Output of a DFT surrogate for materials that may not exist (not calculations)

ML-r2SCAN run on Ba2(PO4)I (space group P21/c) finished: B0 = 38.8 GPa
ML-r2SCAN run on La3Y2Nb3Ga2Si5Bi5 (space group Amm2) finished: Drude plasma frequency = 2.52 eV
ML-r²SCAN+rVV10 run on Cu2LuSe3 (space group Imm2, no. 44) finished: estimated VBM–CBM gap = 0.00 eV
ML-r²SCAN+rVV10 with HSE06 band edges run on Cmcm NbB(001) on Pm-3m RbAu(110) (remark: this method failed a lab check) finished: Schottky barrier Φn = -0.22 eV
ML-r2SCAN run on Li3PrTe3 (space group R-3) finished: B0 = 27.6 GPa
ML-r2SCAN run on CoIn3La8 (space group P63mc, no. 186) finished: E_form = -0.39 eV atom⁻¹
ML-r2SCAN run on PrRhAl4Hf2 (space group P4/mmm), (100) surface finished: surface formation energy = 1.58 J m⁻²
ML-r²SCAN with HSE06 band edges run on BCaF2GaO3 (space group P63/m, no. 176), O antisite on the F site, at the chemical potential limit most favorable to the defect (remark: further charges may be stable) finished: ΔHf (EF = E_VBM + Eg/2) = 0.98 eV
ML-r2SCAN run on GeSi4Th3 (space group Amm2, no. 38) finished: E_form = -0.67 eV atom⁻¹
an ML model of the study of adsorption in HSE06 (starting from r²SCAN+rVV10's structures) run on AlRh4Sc3(001) surface (space group P4/mmm, no. 123) finished: ΔE_O* (HSE06) = -1.48 eV
ML-r²SCAN with HSE06 band edges run on HfMo2/Si (111) (remark: this method failed a lab check) finished: Schottky barrier Φn = 0.33 eV
ML-r2SCAN run on solid solution of molybdenum in ruthenium at a temperature of 600 K finished: grain boundary segregation free energy = -0.15 eV
ML-r²SCAN+rVV10 with HSE06 band edges run on cubic BaO (100)/orthorhombic MgB4 (101) heterointerface finished: valence band step from MgB4 to BaO = -3.08 eV
ML-r²SCAN with HSE06 band edges run on LaIr5/3C-SiC (001) (remark: this method failed a lab check) finished: Schottky barrier Φn = 0.52 eV
ML-r2SCAN run on Na4PS8Y3 (space group R-3m, no. 166) finished: mh* = 1.31 m0
ML-r²SCAN+rVV10 run on Cr (110) deposited on MnP-type PtSi (011) (remark: this method failed a lab check) finished: work of interfacial separation per unit area = 3.48 J m⁻²
ML-r2SCAN run on Cu6Nb3Ru4Si5Ta2 (space group Pm, no. 6), neutral vacant Si site, μ_Si at the Si-rich limit finished: defect formation enthalpy ΔHf = 3.09 eV
ML-r2SCAN run on AcMg2VN4 (space group Pmn21) finished: electron effective mass m* = 1.94 m0
ML-r2SCAN run on amorphous Al57Se24Ta19 oxide (remark: a learned potential made the glass) finished: formation energy per atom (ΔEf) = -2.73 eV atom⁻¹
ML-HSE06 + SOC run on Si0.34375Ge0.65625/Si0.875Sn0.125 on Si(001) (remark: this method failed a lab check) finished: conduction band step from Si0.34375Ge0.65625 to Si0.875Sn0.125 = -0.27 eV
ML-r2SCAN run on CoHfP3 (space group Cmmm, no. 65) finished: E_form = -0.72 eV atom⁻¹
ML-HSE06 run on tetragonal BH4K, Be incorporated on the B sublattice (remark: further charges may be stable) finished: (-/0) level relative to the valence band maximum = 2.70 eV
ML-r²SCAN with HSE06's shift run on non-crystalline Al0.88Li0.04B0.04Si0.04O1.48 (remark: a learned potential made the glass; this method failed a lab check) finished: estimated Eg (Tauc) = 5.68 eV
ML-r2SCAN run on INaO3 (space group R3m, no. 160) finished: high-frequency dielectric constant = 3.28
ML-r²SCAN with HSE06 band edges run on Al4GeO8 (space group C2/m), Al on Ge's site (remark: further charges may be stable) finished: (-/0) level relative to the valence band maximum = 1.75 eV
ML-HSE06 run on amorphous P14As86 (remark: a learned potential made the glass) finished: estimated electronic gap not counting tail states = 1.67 eV
ML-r2SCAN run on As2Hf5Rh (space group I4/mcm, no. 140), neutral vacant Hf site, μ_Hf at the Hf-rich limit finished: defect formation enthalpy ΔHf = 1.57 eV
ML-r²SCAN+rVV10 run on tetragonal NbAs (101) deposited on monoclinic Sr2B2O5 (001) (remark: this method failed a lab check) finished: interface separation energy = 1.12 J m⁻²
ML-HSE06 + SOC run on In0.625Al0.375P/AlAs0.5P0.5 on In0.75Al0.25P(110) (remark: this method failed a lab check) finished: conduction band step from In0.625Al0.375P to AlAs0.5P0.5 = -0.27 eV
ML-r²SCAN+rVV10 run on non-crystalline Ti0.3Ta0.27Zr0.26Y0.17O2.05 (remark: a learned potential made the glass) finished: formation energy per atom (E_form) = -3.43 eV atom⁻¹
ML-r²SCAN+D3 run on non-crystalline Ga9S64Se24Si3 (remark: a learned potential made the glass) finished: formation energy per atom (ΔEf) = -0.10 eV atom⁻¹
ML-HSE06 run on K2RhF5 (space group Cmcm) finished: high-frequency dielectric constant = 2.19